Crystal, Symmetry, Theory, Result
Zr3SnC, "Pm-3m, cubic", "ML-r²SCAN, quasi-harmonic to first order", mean linear thermal expansion at 300 K by r2SCAN 6 10⁻⁶/K
LiF (100) (Fm-3m)/RuSi (100) (P213) heterojunction, -, ML-r²SCAN+rVV10 with HSE06 band edges, valence offset (film less substrate) -5.6 eV
Mg2V4B10F, C2/m, ML-r2SCAN, estimated band gap 0.0 eV
Tl2SrSnCl6, "R3, rhombohedral", ML-HSE06, estimated band gap 4.0 eV